Surrogate-model predictions for real and hypothetical materials.

ML-r2SCAN on a learned potential's paths run on La4YN5 (lanthanum yttrium nitride) (I4/m, tetragonal), Y vacancy hopping, ion charge: 3, path: the easiest finished: migration energy ΔEm = 2.7 eV
ML-r2SCAN on a learned potential's paths run on NiPt intermetallic (R-3m, rhombohedral), Ni vacancy hopping, path: the easiest finished: migration energy ΔEm = 1.1 eV
ML-r2SCAN on a learned potential's paths run on CsLuSc4Zr2N8 (R-3m), Zr migration by the vacancy mechanism, charge: 2, path: the easiest finished: migration energy ΔEm = 3.2 eV
ML-r2SCAN+rVV10 on a learned potential's paths run on InGa2S4 (Imm2), In migration by the vacancy mechanism, charge: 1, path: the easiest finished: migration energy ΔEm = 1.2 eV
ML-r2SCAN+rVV10 on a learned potential's paths run on Cs2KI3 (P-3m1), K migration by the vacancy mechanism, charge: 1, path: the easiest finished: migration energy ΔEm = 0.7 eV
ML-r2SCAN on a learned potential's paths run on Ba2Be3O9 (barium beryllium oxide) (I23, cubic), O vacancy hopping, path: the easiest finished: migration energy ΔEm = 1.0 eV
ML-r2SCAN on a learned potential's paths run on Sr2SiO4 (Pnma, orthorhombic), Sr vacancy hopping, ion charge: 2, path: the easiest finished: migration energy ΔEm = 1.1 eV
ML-r2SCAN on a learned potential's paths run on EuNi2Ga9 intermetallic (P6/mmm, hexagonal), migration of the Ga interstitial, path: the easiest finished: migration energy ΔEm = 0.3 eV
ML-r2SCAN on a learned potential's paths run on InB2Mo2 (C2, monoclinic), Mo vacancy hopping, path: the easiest finished: migration energy ΔEm = 3.2 eV
ML-HSE06 on a learned potential's paths run on Ca4Ta2O9 (calcium tantalum oxide) (P-3c1, trigonal), Ca vacancy hopping, ion charge: 2, path: the easiest finished: migration energy ΔEm = 0.9 eV
ML-HSE06 on a learned potential's paths run on Mg4Sc3CO10 (P2_1, monoclinic), O vacancy hopping, ion charge: -2, path: the easiest finished: migration energy ΔEm = 0.9 eV
ML-r2SCAN on a learned potential's paths run on Ag2FeGeS4 (I-42m, tetragonal), Ag vacancy hopping, ion charge: 1, path: the easiest finished: migration energy ΔEm = 0.5 eV
ML-r2SCAN on a learned potential's paths run on Na2VNbO6 (sodium vanadium niobium oxide) (R3, rhombohedral), migration of the Na interstitial, ion charge: 1, path: the easiest finished: migration energy ΔEm = 0.4 eV
ML-r2SCAN on a learned potential's paths run on Pd14AuZn intermetallic (Amm2, orthorhombic), Au vacancy hopping, path: the easiest finished: migration energy ΔEm = 1.3 eV
ML-r2SCAN on a learned potential's paths run on LaLuTi2O7 (lanthanum lutetium titanium oxide) (P2_1, monoclinic), O vacancy hopping, ion charge: -2, path: the easiest finished: migration energy ΔEm = 0.5 eV
ML-r2SCAN on a learned potential's paths run on Sr2AcNbO6 (strontium actinium niobium oxide) (Fm-3m, cubic), migration of the Sr interstitial, ion charge: 2, path: the easiest finished: migration energy ΔEm = 0.6 eV
ML-r2SCAN on a learned potential's paths run on CaNi5 intermetallic (P6/mmm, hexagonal), Ni vacancy hopping, path: the easiest finished: migration energy ΔEm = 1.2 eV
ML-HSE06 on a learned potential's paths run on CuSnO3 (copper tin oxide) (Cc, monoclinic), Cu vacancy hopping, ion charge: -1, path: the easiest finished: migration energy ΔEm = 1.5 eV
ML-r2SCAN on a learned potential's paths run on Fe4Pd6Pt5 intermetallic (R-3m, rhombohedral), Pd vacancy hopping, path: the easiest finished: migration energy ΔEm = 1.0 eV
ML-HSE06 on a learned potential's paths run on ZrSn7S8O8 (P-1, triclinic), O vacancy hopping, ion charge: -2, path: the easiest finished: migration energy ΔEm = 1.0 eV
ML-r2SCAN on a learned potential's paths run on MgSi2O5 (P-1, triclinic), Mg vacancy hopping, ion charge: 2, path: the easiest finished: migration energy ΔEm = 2.4 eV
ML-r2SCAN on a learned potential's paths run on ZrMo2N4 (zirconium molybdenum nitride) (P-31m, trigonal), N vacancy hopping, path: the easiest finished: migration energy ΔEm = 2.3 eV
ML-HSE06 on a learned potential's paths run on Ho2O2Se (P-3m1, trigonal), O vacancy hopping, ion charge: 1, path: the easiest finished: migration energy ΔEm = 1.2 eV
ML-r2SCAN on a learned potential's paths run on Mn7B3 (manganese boride) (P6_3mc, hexagonal), migration of the Mn interstitial, path: the easiest finished: migration energy ΔEm = 0.7 eV
ML-HSE06 on a learned potential's paths run on DyFeO3 (dysprosium iron oxide) (Pm-3m, cubic), Dy vacancy hopping, ion charge: 3, path: the easiest finished: migration energy ΔEm = 2.7 eV
ML-HSE06 on a learned potential's paths run on SrNdInO4 (strontium neodymium indium oxide) (I4mm, tetragonal), In vacancy hopping, ion charge: 2, path: the easiest finished: migration energy ΔEm = 2.1 eV
ML-r2SCAN on a learned potential's paths run on Ca2IrMg intermetallic (P2_1/m, monoclinic), Ca vacancy hopping, path: the easiest finished: migration energy ΔEm = 0.6 eV
ML-HSE06 on a learned potential's paths run on C17H14ClN3O4 (C2/c, monoclinic), migration of the C interstitial, ion charge: 2, path: the easiest finished: migration energy ΔEm = 0.8 eV
ML-r2SCAN+U on a learned potential's paths run on CrVO3 (chromium vanadium oxide) (P2_1/c, monoclinic), migration of the Cr interstitial, ion charge: 3, path: the easiest finished: migration energy ΔEm = 1.4 eV
ML-r2SCAN on a learned potential's paths run on Ba2Nb4O7 (barium niobium oxide) (P4/mmm, tetragonal), migration of the Nb interstitial, path: the easiest finished: migration energy ΔEm = 1.1 eV
ML-r2SCAN on a learned potential's paths run on LaMgMn3FeC3 (P4, tetragonal), C vacancy hopping, path: the easiest finished: migration energy ΔEm = 2.2 eV
ML-r2SCAN on a learned potential's paths run on Ca5As3W2O17 (P-1, triclinic), As vacancy hopping, ion charge: 2, path: the easiest finished: migration energy ΔEm = 1.8 eV